Task: estimate the ML-r2SCAN+rVV10 with HSE06 band edges result for the I4/mmm Ba4Sb2O(101)/Immm Sr2PdO3(001) heterojunction.
Answer: conduction-band edge of the film above that of the substrate 0.3 eV

Q: What does ML-r2SCAN+rVV10 with HSE06 band edges give for the F-43m GaSb(110)/P-4m2 AlInAs2(100) [zincblende (110)] heterojunction?
A: The conduction-band edge of the film above that of the substrate is -0.1 eV.